Estimates, from a fitted model

For each compound: ML-estimated thermal conductivity k [W/m·K]; ML-estimated compression modulus [GPa]; ML-estimated heat of formation [eV atom⁻¹]; ML-estimated atomic volume [Å³]
MnScCaKO5 is 2.69 130 -2.82 12.12
KCaF3 is 4.44 50 -3.74 16.75
MgO0.95Se0.05 is 17.7 153 -3.04 9.83
europium indium antimonide (Eu3InSb3) is 1.06 39.7 -1.02 32.8
ZrCoCl is 4.26 67 -1.12 18.07
Rh-In compound RhIn2 is 31.5 109 -0.41 19.42
Na2GeS3 is 1.61 26.8 -1.02 23.6
Al6Sb2Ir21 is 9.9 272 -0.42 14.52